Estimated by a model fitted to DFT

Mg$_{2}$NF(100) grown on Ba$_{2}$BiSbO$_{6}$(10$\bar{1}$1) was studied in ML-estimated r2SCAN+rVV10, where its ideal work of separation equals 0.94 J/m^2.
Within ML-estimated r2SCAN+rVV10, Y$_{2}$BiO$_{2}$(001) grown on FePt(001) is found to have an ideal work of separation of 3.23 J/m^2.